Approximate values from a learned model for known or invented materials.

Li3RuRhO6 (C2) by ML-HSE06 → estimated Eg 1.06 eV
Be4GeSnO4 (R3m) by ML-r2SCAN → ΔEf -2.02 eV per atom
a-Fe67Mg11P22 (at.%) by ML-r2SCAN (remark: a learned potential made the glass; the modulus is about 15% above a fully relaxed glass's) → Young's modulus E 130 GPa
Sr6Y2FeO9F3 (Imm2) by ML-r2SCAN+U and HSE06 → static εr 15.2